{"compound": "Mg15C16", "space_group": "Cm", "system": "(110) surface", "method": "ML-r2SCAN", "surface energy [J/m²]": 0.97}
{"compound": "Sr₄SbAsO", "space_group": "Cm, No. 8", "method": "ML-HSE06", "estimated band gap [eV]": 1.82}
{"compound": "Tl₂U₂O₇", "space_group": "C2/m, No. 12", "method": "ML-r2SCAN", "hole mass [m_e]": 1.76}
{"compound": "BaLaPd2O4", "space_group": "P4/mmm", "method": "ML-r2SCAN", "shear modulus [GPa]": 53}